Surrogate-model predictions for possibly hypothetical materials (not first-principles results):

BaNb2TeO8 in P21/c, Te on Nb's site, in the growth that favours it most / ML-r²SCAN with HSE06 band edges (remark: further charges may be stable) / formation energy with Fermi level in mid gap 0.11 eV
monolayer PbI2 on Pt3Sn(111) / ML-r²SCAN+rVV10 / unrelaxed work of separation 0.34 J/m²
Sn(100) on β-YF3-structured YF<sub>3</sub>(111) / ML-r²SCAN+rVV10 with HSE06 band edges / electron barrier 4.22 eV
Hg<sub>2</sub>PF in #51 / ML-G0W0 with spin-orbit coupling / estimated band gap 0.89 eV
CoAl(110) on A-type sesquioxide-structured La<sub>2</sub>O<sub>3</sub>(0001) / ML-r²SCAN+rVV10 (remark: this method failed a lab check) / work of separation 1.18 J/m²
copper containing dissolved germanium at 500 kelvin / ML-DFT (r2SCAN) / free energy of segregation to grain boundaries -0.39 eV
Al<sub>2</sub>CTe in #122 / ML-DFT (r2SCAN) / mean lattice thermal conductivity with one isotope of each element at 300 K by the Boltzmann equation in r2SCAN 22.6 W/(m K)
silicon ditelluride (SiTe<sub>2</sub>) in #199, (1 0 0) face / ML-r²SCAN+rVV10 / ionization potential 5.39 eV
orthorhombic Bi<sub>2</sub>Al<sub>4</sub>O<sub>9</sub>(100) on cubic GaP(110) / ML-r²SCAN+rVV10 (remark: this method failed a lab check) / work of separation 0.67 J/m²
Ni<sub>4</sub>La<sub>2</sub>P<sub>3</sub> in #119, (0 0 1) face / ML-r²SCAN+rVV10 / surface energy 1.52 J/m2
Ga<sub>7</sub>Al<sub>5</sub>La in #44 / ML-DFT (r2SCAN) / plasma frequency 6.34 eV
AcCs<sub>3</sub>Sb<sub>2</sub>O<sub>6</sub> in #164 / ML-r²SCAN+rVV10 / formation energy -2.17 eV/atom
AlMo in #51, neutral molybdenum vacancy (V<sub>Mo</sub>), Mo-rich chemical potentials / ML-DFT (r2SCAN) / formation energy 1.95 eV
Sr<sub>2</sub>Fr<sub>3</sub>F<sub>7</sub> in #139, (1 0 0) face / ML-DFT (PBEsol) / ionization potential 6.04 eV
CdK<sub>2</sub>Te<sub>2</sub> in #72 / ML-r²SCANh / electronic permittivity 4.41
Fd-3m HfW2(100) on I222 Ag2BaSnSe4(100) / ML-r²SCAN+rVV10 (remark: this method failed a lab check) / work of separation 2.88 J/m²
scandia (Sc<sub>2</sub>O<sub>3</sub>) in #60, vanadium substitutional on scandium / ML-r²SCAN with HSE06 band edges (remark: further charges may be stable) / transition level above valence band (+1/0) 2.86 eV
W<sub>2</sub>YCsO<sub>8</sub> in #15 / ML-DFT (r2SCAN) / estimated band gap 4.08 eV
GaIn<sub>2</sub>La in #123 / ML-DFT (r2SCAN) / bulk modulus 55 GPa
non-crystalline Ge<sub>0.34</sub>As<sub>0.19</sub>P<sub>0.06</sub>Te<sub>0.41</sub> / ML-r²SCAN+rVV10 (remark: a learned potential made the glass) / density 5.19 g/cm³
non-crystalline aluminum hafnium oxynitride (Hf/(Al+Hf) = 0.41, N/(N+O) = 0.2) / ML-r²SCAN with HSE06's shift (remark: a learned potential made the glass; this method failed a lab check) / estimated Tauc gap 4.41 eV
Co3Pt2Ga8 in Cmmm / ML-DFT (r2SCAN) / plasma frequency 4.45 eV
tetragonal Ba<sub>2</sub>Nb<sub>5</sub>O<sub>9</sub>(001) on cubic MgO(100) / ML-r²SCAN+rVV10 with HSE06 band edges (remark: this method failed a lab check) / electron barrier 3.33 eV
Tl2SnF8 in C2/m / ML-r²SCAN and HSE06 / static dielectric constant 11.2
MgCd4S5 in R3m, Mg on Cd's site / ML-hybrid DFT (HSE06) (remark: further charges may be stable) / transition level above valence band (0/-1) 3.02 eV
FeTl<sub>2</sub>Li<sub>2</sub>I<sub>3</sub> in #12 / ML-r²SCAN+U+rVV10 / hole mass 2.28 m_e
RuHgSr<sub>2</sub>O<sub>6</sub> in #8 / ML-r²SCAN, quasi-harmonic to first order / mean linear thermal expansion at 300 K by r2SCAN 10.8 10⁻⁶/K
InGaAs (In fraction 0.125)/Zn<sub>0.375</sub>Cd<sub>0.625</sub>S<sub>0.9375</sub>Se<sub>0.0625</sub>, pseudomorphic on GaAs(001) / ML-HSE06 + SOC (remark: this method failed a lab check) / electron barrier from the first layer into the second -0.18 eV
amorphous S48Ti40La12 oxide / ML-r²SCAN+rVV10 (remark: a learned potential made the glass) / density 3.65 g/cm³
rhombohedral RbSmS<sub>2</sub>(10-14) on tetragonal OsAl<sub>2</sub>(101) / ML-r²SCAN+rVV10 (remark: this method failed a lab check) / work of separation 1.09 J/m²
Co<sub>2</sub>PtBa<sub>8</sub> in #12 / ML-DFT (r2SCAN) / plasma frequency 1.40 eV
AlGaN (Al fraction 0.1875)/In<sub>0.25</sub>Al<sub>0.4375</sub>Ga<sub>0.3125</sub>N, pseudomorphic on GaN(10−10) / ML-HSE06 + SOC (remark: this method failed a lab check) / hole barrier from the first layer into the second -0.07 eV